Estimated by a model fitted to DFT

According to surrogate DFT-HSE06, the Au-In pair (AuC–InSi) in 4H-carborundum (remark: shallow levels aren't counted) has a charge-state transition level (-/2-) referenced to the VBM of 2.12 eV.

According to ML-estimated DFT-HSE06, $\mathrm{Ru_{i}}$ diffusion in monoclinic hafnium(IV) oxide (space group P2$_1$/c, no. 14) (monoclinic, 3+ charge state) has a migration barrier of 3.49 eV.